Task: estimate the ML-r2SCAN result for a (110)-oriented surface of NbGe [Fd-3m].
Answer: surface formation energy 1.23 J/m^2

Task: estimate the ML-r2SCAN result for the (10-11) surface of Ir6Au3In [R-3m].
Answer: surface formation energy 1.56 J/m^2

Task: estimate the ML-r2SCAN result for a (10-12)-oriented surface of Ru₂InSb [P-6m2].
Answer: surface formation energy 1.33 J/m^2

Task: estimate the ML-PBEsol result for a (10-11)-oriented surface of Fe₄Ir₃Ga [P-6m2].
Answer: surface formation energy 2.51 J/m^2

Q: What does ML-r2SCAN give for a (041)-oriented surface of Ca₂Al₂O₅ [Pbam]?
A: The surface formation energy is 1.36 J/m^2.

Task: estimate the ML-r2SCAN+rVV10 result for a (114)-oriented surface of Mg₈Sn₅Hg₃Bi₈ [I-42d].
Answer: surface formation energy 0.53 J/m^2

Task: estimate the ML-r2SCAN result for the (114) surface of Ga3BAs4 [I-42m].
Answer: surface formation energy 0.85 J/m^2

Q: What does ML-r2SCAN give for a (01-18)-oriented surface of PdVSe₄ [R-3m]?
A: The surface formation energy is 0.24 J/m^2.

Q: What does ML-r2SCAN give for a (10-12)-oriented surface of Mn₄Cr₄Ni [P-3m1]?
A: The surface formation energy is 1.98 J/m^2.

Q: What does ML-r2SCAN+rVV10 give for a (111)-oriented surface of C₁₁H₁₃F₃O₇ [P2₁]?
A: The surface formation energy is 0.17 J/m^2.

Task: estimate the ML-r2SCAN result for a (101)-oriented surface of TaRu₂ [I4/mmm].
Answer: surface formation energy 2.70 J/m^2

Q: What does ML-r2SCAN+rVV10 give for a (110)-oriented surface of Rb₄AcInBr₂ [Fmmm]?
A: The surface formation energy is 0.22 J/m^2.

Q: What does ML-r2SCAN give for a (201)-oriented surface of PtBi [P2₁3]?
A: The surface formation energy is 0.57 J/m^2.

Task: estimate the ML-r2SCAN result for a (10-14)-oriented surface of NaLi₃MnN₃ [R-3].
Answer: surface formation energy 0.67 J/m^2

Task: estimate the ML-r2SCAN result for a (101)-oriented surface of YAgTe₂ [P2₁2₁2₁].
Answer: surface formation energy 0.39 J/m^2

Task: estimate the ML-r2SCAN+rVV10 result for a (10-14)-oriented surface of ordered GeTe₀.₅Se₀.₅ [R3m].
Answer: surface formation energy 0.35 J/m^2

Q: What does ML-r2SCAN give for a (112)-oriented surface of La₂NbO₅ [P2₁/c]?
A: The surface formation energy is 0.81 J/m^2.

Task: estimate the ML-r2SCAN+rVV10 result for a (010)-oriented surface of K₅InS₄ [Pbca].
Answer: surface formation energy 0.34 J/m^2

Task: estimate the ML-r2SCAN result for a (010)-oriented surface of ZnAl₃As₃Te [Pmn2₁].
Answer: surface formation energy 0.42 J/m^2

Task: estimate the ML-r2SCAN result for the (100) surface of Ba3SiO [Pnma].
Answer: surface formation energy 0.49 J/m^2

Task: estimate the ML-r2SCAN+rVV10 result for a (010)-oriented surface of In₇BeSe₂₀ [Cm].
Answer: surface formation energy 0.36 J/m^2

Task: estimate the ML-RPBE result for a (20-1)-oriented surface of Ti₅V₂Te₄Se₆ [C2/m].
Answer: surface formation energy 0.16 J/m^2

Q: What does ML-r2SCAN give for the (010) surface of AlSbO4 [Cmmm]?
A: The surface formation energy is 0.69 J/m^2.

Task: estimate the ML-r2SCAN+rVV10 result for the (010) surface of B2SeS2 [C2/c].
Answer: surface formation energy 0.20 J/m^2

Q: What does ML-r2SCAN give for the (010) surface of Gd2Ti3O7S2 [Amm2]?
A: The surface formation energy is 0.84 J/m^2.

Q: What does ML-r2SCAN give for a (100)-oriented surface of SrMnPF [P-1]?
A: The surface formation energy is 0.76 J/m^2.

Task: estimate the ML-r2SCAN result for a (100)-oriented surface of Ag₂Cu₄Se₃ [C2/m].
Answer: surface formation energy 0.25 J/m^2

Q: What does ML-r2SCAN give for a (100)-oriented surface of BaB₂S₆ [Cmce]?
A: The surface formation energy is 0.17 J/m^2.

Q: What does ML-r2SCAN give for the (110) surface of KSrHfWO6 [F-43m]?
A: The surface formation energy is 1.46 J/m^2.

Task: estimate the ML-r2SCAN result for the (0001) surface of Ti6Hg6C5 [P-3m1].
Answer: surface formation energy 0.45 J/m^2

Q: What does ML-r2SCAN+rVV10 give for a (001)-oriented surface of Ga₂TeF₄ [Pmma]?
A: The surface formation energy is 0.25 J/m^2.

Q: What does ML-r2SCAN give for the (1-10) surface of Ti8Si16O47Te [P1]?
A: The surface formation energy is 0.77 J/m^2.